compound & functional & remark & result \\
\hline
ZnSe/GaAs0.0625Sb0.9375 on AlAs0.375Sb0.625(001) & ML-HSE06 with spin–orbit coupling & this method failed a lab check & conduction band offset ΔE_c (positive if lower in ZnSe) 0.30 eV \\
In₀.₆₈₇₅Ga₀.₃₁₂₅As₀.₅₆₂₅P₀.₄₃₇₅/Zn₀.₆₂₅Mg₀.₃₇₅Se₀.₁₈₇₅Te₀.₈₁₂₅ interface, strained to InP (001) & ML-HSE06 with spin–orbit coupling & this method failed a lab check & conduction band offset ΔE_c (positive if lower in In₀.₆₈₇₅Ga₀.₃₁₂₅As₀.₅₆₂₅P₀.₄₃₇₅) 1.13 eV \\
In₀.₁₂₅Al₀.₁₂₅Ga₀.₇₅Sb/ZnTe₀.₅₆₂₅Se₀.₄₃₇₅ interface, strained to In₀.₅Ga₀.₅Sb (001) & ML-HSE06 with spin–orbit coupling & this method failed a lab check & conduction band offset ΔE_c (positive if lower in In₀.₁₂₅Al₀.₁₂₅Ga₀.₇₅Sb) 0.16 eV \\
Al₀.₆₂₅Ga₀.₃₇₅As₀.₁₈₇₅P₀.₈₁₂₅/In₀.₆₂₅Ga₀.₃₇₅As₀.₁₂₅P₀.₈₇₅ interface, strained to GaAs (001) & ML-HSE06 with spin–orbit coupling & this method failed a lab check & conduction band offset ΔE_c (positive if lower in Al₀.₆₂₅Ga₀.₃₇₅As₀.₁₈₇₅P₀.₈₁₂₅) 0.02 eV \\
Ga₀.₃₁₂₅In₀.₆₈₇₅As/In₀.₇₅Ga₀.₂₅As₀.₀₆₂₅P₀.₉₃₇₅ interface, strained to GaAs (001) & ML-HSE06 with spin–orbit coupling & this method failed a lab check & conduction band offset ΔE_c (positive if lower in In₀.₆₈₇₅Ga₀.₃₁₂₅As) 0.44 eV \\
In0.4375Ga0.5625As/In0.5Ga0.5P0.25Sb0.75 on GaAs(001) & ML-HSE06 with spin–orbit coupling & this method failed a lab check & conduction band offset ΔE_c (positive if lower in In₀.₄₃₇₅Ga₀.₅₆₂₅As) 0.27 eV \\
Ga₀.₈₁₂₅Al₀.₁₈₇₅N/Zn₀.₆₈₇₅Mg₀.₃₁₂₅O interface, strained to ZnO (0001) & ML-HSE06 with spin–orbit coupling & this method failed a lab check & conduction band offset ΔE_c (positive if lower in Al₀.₁₈₇₅Ga₀.₈₁₂₅N) -0.11 eV \\
AlSb/GaN on InAs(001) & ML-HSE06 with spin–orbit coupling & this method failed a lab check & conduction band offset ΔE_c (positive if lower in AlSb) -1.05 eV \\
Ge₀.₈₇₅Si₀.₁₂₅/Ge interface, strained to Si₀.₇₅Ge₀.₂₅ (001) & ML-HSE06 with spin–orbit coupling & this method failed a lab check & conduction band offset ΔE_c (positive if lower in Si₀.₁₂₅Ge₀.₈₇₅) 0.05 eV \\
In₀.₁₂₅Al₀.₅Ga₀.₃₇₅As/Ga₀.₅Al₀.₅As interface, strained to GaAs (001) & ML-HSE06 with spin–orbit coupling & this method failed a lab check & conduction band offset ΔE_c (positive if lower in In₀.₁₂₅Al₀.₅Ga₀.₃₇₅As) 0.06 eV \\
Hg₀.₂₅Cd₀.₆₈₇₅Mg₀.₀₆₂₅Se₀.₄₃₇₅Te₀.₅₆₂₅/Al₀.₂₅In₀.₇₅As interface, strained to In₀.₁₂₅Ga₀.₈₇₅Sb (001) & ML-HSE06 with spin–orbit coupling & this method failed a lab check & conduction band offset ΔE_c (positive if lower in Hg₀.₂₅Cd₀.₆₈₇₅Mg₀.₀₆₂₅Se₀.₄₃₇₅Te₀.₅₆₂₅) -0.08 eV \\
AlP₀.₈₁₂₅As₀.₁₈₇₅/Ga₀.₃₇₅Al₀.₆₂₅P interface, strained to GaP (001) & ML-HSE06 with spin–orbit coupling & this method failed a lab check & conduction band offset ΔE_c (positive if lower in AlAs₀.₁₈₇₅P₀.₈₁₂₅) 0.23 eV \\
AlP0.625Sb0.375/In0.0625Al0.5625Ga0.375As0.875P0.125 on InP(001) & ML-HSE06 with spin–orbit coupling & this method failed a lab check & conduction band offset ΔE_c (positive if lower in AlP₀.₆₂₅Sb₀.₃₇₅) 0.21 eV \\
Ga₀.₃₇₅In₀.₆₂₅Sb/Al₀.₁₈₇₅In₀.₈₁₂₅As interface, strained to AlP₀.₂₅Sb₀.₇₅ (001) & ML-HSE06 with spin–orbit coupling & this method failed a lab check & conduction band offset ΔE_c (positive if lower in In₀.₆₂₅Ga₀.₃₇₅Sb) -0.51 eV \\
GaP/Al₀.₆₈₇₅Ga₀.₃₁₂₅As₀.₃₇₅P₀.₆₂₅ interface, strained to Al₀.₄₃₇₅Ga₀.₅₆₂₅P (001) & ML-HSE06 with spin–orbit coupling & this method failed a lab check & conduction band offset ΔE_c (positive if lower in GaP) -0.37 eV \\
Ge/In₀.₃₁₂₅Al₀.₆₈₇₅As₀.₁₂₅P₀.₈₇₅ interface, strained to Ge (110) & ML-HSE06 with spin–orbit coupling & this method failed a lab check & conduction band offset ΔE_c (positive if lower in Ge) 0.04 eV \\